Estimates from a network trained on simulations for possibly hypothetical materials.

ML-r2SCAN with HSE06 band edges run on Ta2AlC/InP(110) interface (remark: this method failed a lab check) finished: electron injection barrier = 0.09 eV
ML-BEEF-vdW, on RPBE's structures run on VGa2AgO6(010) surface in C2/c, monoclinic finished: E_ads of CO (BEEF-vdW) = -0.48 eV
ML-r2SCAN run on Os3Ru/a-HfO2 gate stack (remark: a learned potential made the glass; this method failed a lab check) finished: effective work function = 4.38 eV
ML-r2SCAN run on ScNiSi on Si(001), with segregated As finished: specific interface energy γi = 0.79 J m⁻²
ML-r2SCAN run on Ti in Pm-3n, dilute Al solute finished: ΔH_sol (elemental solute reference) = -1.08 eV
ML-r2SCAN+rVV10 with HSE06 band edges run on film of Sr2ZnN2(001) on AgAlO2(10-10) finished: VBO (film − the substrate) = 2.34 eV
an ML model of a dielectric-dependent hybrid+SOC run on β-(Al0.75Ga0.25)2O3–β-(Al0.375Ga0.625)2O3 heterointerface on β-Al0.25Ga1.75O3(010) (remark: this method failed a lab check) finished: VBO (first layer − the second layer) = -0.15 eV
ML-r2SCAN+rVV10 run on bilayer VIrTe4 (remark: this method failed a lab check) finished: work of adhesion = 0.413 J m⁻²
ML-r2SCAN run on LaSn3/O-terminated diamond(001) interface finished: specific interface energy γi = -3.61 J m⁻²
ML-r2SCAN+rVV10 with HSE06 band edges run on V3Ge(110) on top of YAlO3(001) (remark: this method failed a lab check) finished: electron injection barrier = 2.96 eV
ML-r2SCAN run on TlRhF6 in P-1, triclinic, at 300 kelvin finished: isotope-pure lattice thermal conductivity (LTC) = 2.95 W/m-K
ML-r2SCAN run on Ti4SrO9 in P4/n, tetragonal finished: G = 38.9 GPa